Surrogate-model predictions for known or invented materials (not simulated directly):

1. amorphous Sn0.09Sb0.25P0.29S0.37: ML-r²SCAN with HSE06's shift (remark: a learned potential made the glass; this method failed a lab check) estimated Tauc gap 0.77 eV
2. In1 Rh2 Th1 [P63/mmc]: ML-DFT-r2SCAN ΔHf -0.79 eV atom⁻¹
3. (001) Au2 Ru1 Te3 surface [Pm]: ML-DFT-r2SCAN adsorption energy E_ads of S at the r2SCAN level 0.32 eV
4. zinc germanium nitride (010)/tristrontium silicate (110) junction: ML-r²SCAN+rVV10 with HSE06 band edges barrier height for holes going from the film to the substrate -0.02 eV
5. (110) Cl6 Cs2 O1 surface [Fm-3m], from the bulk band edges: ML-r²SCAN+rVV10 ionization potential (IP) 6.88 eV
6. amorphous silicon zirconium yttrium oxynitride (Zr/(Si+Zr+Y) = 0.37, Y/(Si+Zr+Y) = 0.22, N/(N+O) = 0.26): ML-r²SCAN+rVV10 (remark: a learned potential made the glass) E-modulus 120 GPa
7. Cu1 Pd6 Pt3 V2 [Pmmm]: ML-DFT-r2SCAN ωp 3.37 eV
8. (301) Ba2 O6 Te1 Zn1 surface [I4/m]: ML-DFT-r2SCAN E_surf 1.11 J/m2